Estimated by a model fitted to DFT

Q: What does ML-HSE06 give for the V_Hf-Na_i pair in polar orthorhombic HfO2 (remark: shallow levels aren't counted)?
A: The thermodynamic charge transition level (+1/0) from the valence band is 1.42 eV.

Task: estimate the ML-predicted HSE06 result for F on P's site next to Sr on In's site in zinc-blende InP (remark: shallow levels aren't counted).
Answer: E(+1/0) − E_VBM 1.2 eV

Q: What does ML-HSE06 give for a nearest-neighbor pair of a Mn_i interstitial and a V_O vacancy in β-Ga2O3 (remark: shallow levels aren't counted)?
A: The transition level above valence band (+4/+3) is 1.79 eV.

Task: estimate the ML-predicted HSE06 result for a complex of titanium at a hafnium site and interstitial carbon in HfZrO4 in Pc (an ordered alloy) (remark: shallow levels aren't counted).
Answer: (+2/0) level measured from the valence band maximum 3.13 eV

Q: What does ML-predicted HSE06 give for a nearest-neighbor pair of a copper interstitial and interstitial beryllium in bixbyite Y2O3 (remark: shallow levels aren't counted)?
A: The ε(+4/+3) referenced to the valence band edge is 1.38 eV.

Q: What does estimated HSE06 give for the nearest-neighbour configuration of an interstitial Cl atom and the Si monovacancy in 4H-SiC (remark: shallow levels aren't counted)?
A: The transition level above valence band (-1/-2) is 2.72 eV.

Q: What does ML-predicted HSE06 give for a Si atom occupying a N site paired with Sn replacing a Ga atom in wurtzite GaN in P63mc (remark: shallow levels aren't counted)?
A: The ε(+2/+1) above the valence band maximum is 0.61 eV.

Task: estimate the surrogate HSE06 result for Be on Si's site next to Ga on Si's site in α-quartz SiO2 in P3221 (remark: shallow levels aren't counted).
Answer: transition level for -2/-3 relative to the VBM 4.79 eV